Estimates for ideal, clean interfaces

surrogate r2SCAN+rVV10 gives Fm-3m Rh (100) on P6<sub>3</sub>22 BaAl<sub>2</sub>O<sub>4</sub> (0001) (remark: this method failed a lab check: work of separation) an ideal work of separation of 1.65 J m⁻². surrogate r2SCAN+rVV10 gives the Cu (111)–BaO-ended cubic perovskite-type BaTiO<sub>3</sub> (001) interface (remark: this method failed a lab check: a work of adhesion's change between two substrates) an ideal work of separation of 0.71 J m⁻². surrogate r2SCAN+rVV10 predicts that P6<sub>3</sub>/m Nb<sub>3</sub>Se<sub>4</sub> (10-10) on P6<sub>3</sub>/mmc Co (10-10) has an ideal work of separation of 1.71 J m⁻². surrogate r2SCAN+rVV10 predicts that Fm-3m LaP (100) on Fm-3m SnF<sub>3</sub> (100) has an ideal work of separation of 0.85 J m⁻². surrogate r2SCAN+rVV10 predicts that P63/mmc Ti2GaN(0001) on C2/m CuAl(10-1) has an ideal work of separation of 3.67 J m⁻². surrogate r2SCAN+rVV10 predicts that the Zn (0001)–Y-ended aluminium diboride-type YB<sub>2</sub> (0001) interface (remark: this method has passed no lab check, and failed one on pairs that react) has an ideal work of separation of 1.98 J m⁻². surrogate r2SCAN+rVV10 predicts that the CuAu (101)–GeO<sub>2</sub> (0001) (quartz type) interface (remark: this method failed a lab check: a work of adhesion's change between two substrates) has an ideal work of separation of 0.54 J m⁻². surrogate r2SCAN+rVV10 gives Fm-3m Au (100) on Cmmm Nb<sub>5</sub>B<sub>6</sub> (010) an ideal work of separation of 3.74 J m⁻². surrogate r2SCAN+rVV10 gives P6/mmm YGa2(0001) on I4/mmm Ba2HfS4(001) (remark: this method failed a lab check: work of separation) an ideal work of separation of 1.2 J m⁻². surrogate r2SCAN+rVV10 gives Fd-3m PrPt<sub>2</sub> (100) on Pm-3m Ba<sub>3</sub>SnO (100) an ideal work of separation of 2.24 J m⁻². surrogate r2SCAN+rVV10 predicts that P-3m1 CaI2(0001) on R-3m KDyS2(10-14) has an ideal work of separation of 0.21 J m⁻². surrogate r2SCAN+rVV10 predicts that P6<sub>3</sub>/mmc Cr<sub>2</sub>AlC (10-10) on Im-3m Fe (110) has an ideal work of separation of 3.21 J m⁻². surrogate r2SCAN+rVV10 gives Cmcm TiSi<sub>2</sub> (001) on I4/mmm Sr<sub>2</sub>ZnN<sub>2</sub> (110) (remark: this method failed a lab check: work of separation) an ideal work of separation of 1.49 J m⁻². surrogate r2SCAN+rVV10 gives P6<sub>2</sub>22 NbSi<sub>2</sub> (0001) on I4/mcm Co<sub>2</sub>B (211) an ideal work of separation of 4.1 J m⁻². surrogate r2SCAN+rVV10 gives the Cu (111)–SiC (11−20) (4H type) interface (remark: this method failed its lab check) an ideal work of separation of 2.67 J m⁻². surrogate r2SCAN+rVV10 predicts that Pm-3m TbMg(111) on P-6m2 ZrTe(10-10) has an ideal work of separation of 1.73 J m⁻².